Q: What does ML-r²SCAN+rVV10 with HSE06 band edges give for Cmcm BaPd(010) on Fd-3m ZnAl2O4(110) (remark: this method failed a lab check)?
A: The electron barrier is 1.5 eV.

Q: What does ML-r²SCAN+rVV10 with HSE06 band edges give for Fm-3m Pt(100) on Fm-3m BaTe(100) (remark: this method failed a lab check)?
A: The electron barrier is 0.6 eV.

Q: What does ML-r²SCAN+rVV10 with HSE06 band edges give for the CuAl2(110) (I4/mcm)/Sc2O3(100) (Ia-3) contact (remark: this method failed a lab check)?
A: The electron barrier is 1.3 eV.

Q: What does ML-r²SCAN+rVV10 with HSE06 band edges give for the NdSb(100) (Fm-3m)/YCuO2(10-10) (P63/mmc) contact (remark: this method failed a lab check; 4f levels left out)?
A: The electron barrier is 1.4 eV.